Task: estimate the ML-r2SCAN meta-GGA result for monoclinic LaGa$_7$O$_{12}$ (space group C2/c) (calculated at 300 K).
Answer: isotopically pure lattice thermal conductivity 4.9 W/(m K)